Learned estimates of DFT results for real and hypothetical materials

With ML-r2SCAN, we obtain for non-crystalline Pb-W-Si-Al-O (cation ratio Pb:W:Si:Al = 44:24:22:10) (remark: a learned potential made the glass) a static dielectric constant ε0 of 13.5.
With ML-r²SCAN with HSE06 band edges, we obtain for the VRh/H-terminated diamond(110) interface (remark: this method failed a lab check) a Schottky barrier to the conduction band of 4.68 eV.